| Formula | Space group | Case | Theory | Remark | Result |
|---|---|---|---|---|---|
| MgGe4S9 | P42/mnm | (100) surface | ML-DFT (r2SCAN) | - | ionization potential 6.46 eV |
| IrTaO5 | Cc | - | ML-hybrid DFT (HSE06) | - | predicted band gap 0.95 eV |
| amorphous Fe41Ge27Al26Sr6 oxide | - | - | ML-r2SCAN+rVV10 | a learned potential made the glass | modulus of elasticity in tension 91 GPa |
| ScZr4In | Cmmm | - | ML-DFT (r2SCAN) | - | ΔEf -0.15 eV atom⁻¹ |
| BaSe2 (barium diselenide) | C2/c | N_Se | ML-r2SCAN+rVV10 with HSE06 band edges | further charges may be stable | acceptor ionization energy (0/-) 1.23 eV |
| Pd2GaTe | P21/c | - | ML-DFT (r2SCAN) | - | Drude plasma energy ħΩ_p 3.20 eV |
| KCl(001) (rock salt type)/In(101) interface | - | - | ML-r2SCAN+rVV10 with HSE06 band edges | - | ΦBn 2.68 eV |
| Ag3Sb | Pmmn | Ag migration by the vacancy mechanism, path: the easiest | ML-r2SCAN on a learned potential's paths | - | barrier height for migration 0.22 eV |
| MgTiO3(10−14) (ilmenite type)/CuAu(101) interface | - | - | ML-r2SCAN+rVV10 with HSE06 band edges | - | ΦBn 1.43 eV |
| Ta2B/AlGaN2(000-1) | - | - | ML-r2SCAN with HSE06 band edges | this method failed a lab check | ΦBn 1.20 eV |
| LiSn2Br5 | I4/mcm | (001) face, from the bulk band edges | ML-hybrid DFT (HSE06) | - | ionization potential 6.56 eV |
| amorphous Sc51La34Ge15 oxynitride with 76% N | - | - | ML-r2SCAN with HSE06's shift | a learned potential made the glass; this method failed a lab check | predicted optical band gap (Tauc) 2.85 eV |
| Mg3Al3GaCuNi16 | F-43m | - | ML-DFT (r2SCAN) | - | Drude plasma energy ħΩ_p 3.50 eV |
| Ca3Y2BeSiSb6 | I-42d | - | ML-HSEsol | without LO-TO splitting | highest phonon wavenumber at q = 0 (without LO–TO splitting) 436 1/cm |
| Ba5Ta4O15 | P-3m1 | N on O's site | ML-hybrid DFT (HSE06) | further charges may be stable | acceptor ionization energy (0/-) 1.56 eV |
| monolayer SnO on HfTe2 | - | - | ML-r2SCAN+rVV10 | - | unrelaxed work of adhesion 0.20 J/m^2 |
| MgPt6Sb | P4/mmm | - | ML-DFT (r2SCAN) | - | shear modulus 69 GPa |
| Sr2La3Fe2Nb2P2N7 | I4/mmm | - | ML-DFT (r2SCAN) | - | bulk modulus B 113 GPa |
| amorphous silicon barium tellurium oxynitride (Si0.67Ba0.27Te0.06O0.725N0.67) | - | - | ML-r2SCAN+rVV10 | a learned potential made the glass | energy of formation -2.08 eV atom⁻¹ |
| Cu2ZnGeSe2S2 | Fmm2 | at 300 kelvin | ML-DFT (r2SCAN) | - | κ_lat without phonon-isotope scattering 7.1 W/m·K |
| GaBO3 | R-3c | - | ML-DFT (r2SCAN) | - | r2SCAN electronic dielectric constant 3.44 |
| Nb3Fe4Co3Ge5Ru6 | P4/mbm | - | ML-DFT (r2SCAN) | - | Drude plasma energy ħΩ_p 2.09 eV |
| LaAgNi4 | P-6m2 | - | ML-DFT (r2SCAN) | - | Drude plasma energy ħΩ_p 3.31 eV |
| ScMg2La5 | I4/mmm | - | ML-DFT (r2SCAN) | - | Drude plasma energy ħΩ_p 2.89 eV |